Mg3O5Zr (space group C2/m); ML-DFT-r2SCAN (remark: without LO-TO splitting); top optical phonon 724 cm-1
orthorhombic BaTiO3 (100)/ScAlN2 (100) [wurtzite (11-20)] junction; ML-r2SCAN+rVV10 (remark: this method failed a lab check); work of separation 2.3 J/m²